Approximate values from a learned model for materials that may not exist (not calculations).

Calculations on Sn2Ga8Ru (#12) with ML-r2SCAN yield a rms Fermi velocity of 6.69 ×10⁵ m/s.

Calculations on BeAg2GeTe4 (#82) with ML-r2SCAN+rVV10 yield a highest longitudinal phonon frequency at gamma of 434 cm-1.

Calculations on a neutral S vacancy in Hg2ZnGaTe2S2 (C2) with ML-r2SCAN yield a change of the net moment by a vacancy of -0.002 μB.

Calculations on YHI2 (P63/mmc) with ML-r2SCAN with spin–orbit coupling yield a r2SCAN gap with the coupling of 3.06 eV.